1. CoAs2 (cobalt diarsenide) (P-3m1): ML-r²SCAN+D4 estimated band gap E_g 0.00 eV
2. Sc2GeSe (R-3m): ML-r2SCAN meta-GGA G 50 GPa
3. Ti alloyed with Ta (T = 900 K): ML-r2SCAN meta-GGA grain boundary segregation free energy -0.20 eV
4. ML SnO/Rh(110): ML-r²SCAN+rVV10 with HSE06 band edges (remark: this method failed a lab check) E_c − E_F at the interface 2.12 eV
5. Na2Ba(SeO4)2 (R-3m), (01-12) surface, from the bulk band edges: ML-HSE06 hybrid DFT E_vac − E_VBM 8.34 eV
6. CaSi2O5(0 1 0) surface (P-1), from the bulk band edges: ML-r2SCAN meta-GGA E_vac − E_VBM 7.30 eV
7. RhTe2/In2AsP(001) interface: ML-r²SCAN with HSE06 band edges (remark: this method failed a lab check) E_c − E_F at the interface 0.08 eV
8. Mn3Pd4Rh2W3 (Cmmm): ML-DFT (PBEsol) resistivity ρ at 300 K 32.6 μΩ-cm
9. ScMo3B4 (Amm2): ML-r2SCAN meta-GGA G 198 GPa
10. Fm-3m NdN(100) on P21/c Ba3As14(010): ML-r²SCAN+rVV10 (remark: this method failed a lab check) work of separation per unit area 0.52 J m-2
11. AlGaAs (Al content 75%)/AlAs heterostructure, pseudomorphic on In0.25Ga0.75As(001): ML-HSE06 + SOC (remark: this method failed a lab check) conduction band discontinuity ΔE_c (positive if higher in AlAs) -0.13 eV
12. NbB(010)/Pt(111) interface: ML-r²SCAN+rVV10 (remark: this method failed a lab check) interface separation energy 5.31 J m-2
13. amorphous Sc51Te34Al15 oxynitride with 24% N: ML-r2SCAN meta-GGA (remark: a learned potential made the glass) estimated band gap including tail states 2.41 eV
14. NaSr4Tc4Ag3F24 (P21/c): ML-HSE06 hybrid DFT estimated band gap E_g 3.05 eV
15. GaAs0.25Sb0.75/GaP on InP(001): ML-HSE06 + SOC (remark: this method failed a lab check) conduction band discontinuity ΔE_c (positive if higher in GaP) -0.29 eV
16. In2Au3Zn (P4/mmm): ML-r2SCAN meta-GGA K_0 92 GPa
17. YAs3O9 (P21/m): ML-r2SCAN meta-GGA static k value 7.6
18. La3MgBi5(0001) surface (P63/mcm): ML-RPBE E_ads(H) from RPBE -0.01 eV
19. AgAuAl2Te4 (I-4): ML-r²SCAN and r²SCAN+rVV10 static k value 11.4
20. CdIn2SnP4(0 0 1) surface (I-42m): an ML model of the study of adsorption in HSE06+D4 (starting from r²SCAN's structures) energy of adsorption of sulfur from D4-corrected HSE06 -0.62 eV
21. V8Si3Sn9O31 (Immm): ML-r2SCAN meta-GGA r2SCAN electronic dielectric constant 5.72
22. AuGa8 (I4/mmm): ML-r2SCAN meta-GGA formation energy from the elements 0.11 eV/atom
23. amorphous SiO2/HfO2 stack with an oxide layer whose cations are 75% titanium and 25% tin: ML-r2SCAN meta-GGA (remark: a learned potential made the glass; this method failed a lab check; the HfO2 is largely crystalline) ΔV_T -0.130 V
24. Mg16Zn7BeSe16S8 (Pm), neutral Va_S defect, S-rich growth conditions: ML-r2SCAN meta-GGA defect formation energy 4.45 eV
25. amorphous W0.57Zr0.43O2.57: ML-r²SCAN+rVV10 (remark: a learned potential made the glass) volumetric mass density 5.55 g/cc
26. Ba6Te2Se3S(1 1 -2) surface (C2/m), from the bulk band edges: ML-HSE06 hybrid DFT E_vac − E_VBM 4.72 eV
27. β-(In0.125Ga0.875)2O3/β-Al1.25In0.25Ga0.5O3 heterostructure, pseudomorphic on β-In0.25Ga1.75O3(−201): an ML model of a dielectric-dependent hybrid + SOC (remark: this method failed a lab check) conduction band discontinuity ΔE_c (positive if higher in β-Al1.25In0.25Ga0.5O3) 0.75 eV
28. Cu(111) on Zr-ended SrZrO3(010) (orthorhombic perovskite structure): ML-r²SCAN+rVV10 with HSE06 band edges E_c − E_F at the interface 2.06 eV
29. Y2Mo3O12 (yttrium molybdate) (Pba2), Ta_Mo defect: ML-HSE06 hybrid DFT (remark: further charges may be stable) (0/-1) defect level above the top of the valence band 1.44 eV
30. amorphous Si70B16H8La6 at 2.350 g/cm³: ML-r2SCAN meta-GGA (remark: a learned potential made the glass) dielectric constant κ (static) 18.8
31. BaLa2Mg3As2O12 (Pnnm): ML-r2SCAN meta-GGA (remark: without LO-TO splitting) top zone-centre optical mode 768 1/cm
32. YRhAg (P63/mmc): ML-DFT (PBEsol) resistivity ρ at 300 K 17.1 μΩ-cm